Machine-learning estimates, not calculations

According to surrogate r2SCAN+rVV10, a Ti2AlC(0001)/NbPd3(112) stack has a work of separation of 4.57 J m-2.
At the surrogate r2SCAN+rVV10 level, a Ti2O3(0001)/Ti2GaN(0001) stack shows a work of separation of 3.19 J m-2.
At the surrogate r2SCAN+rVV10 level, a Pr(0001)/RuAl(111) stack shows a work of separation of 4.1 J m-2.
At the surrogate r2SCAN+rVV10 level, a Co2FeAl(111)/AlB2-type YSi2(11-20) stack shows a work of separation of 4.1 J m-2.
At the surrogate r2SCAN+rVV10 level, a Ta2Ni(110)/MoSi2(001) stack shows a work of separation of 4.65 J m-2.
According to surrogate r2SCAN+rVV10, a Nb3Ge(110)/cubic ZnS(110) stack (remark: this method failed a lab check: work of separation) has a work of separation of 2.48 J m-2.
At the surrogate r2SCAN+rVV10 level, a FePt(001)/HgPo(100) stack shows a work of separation of 2.85 J m-2.
At the surrogate r2SCAN+rVV10 level, an orthorhombic BaTiO3(100)/CsCl(100) stack shows a work of separation of 0.59 J m-2.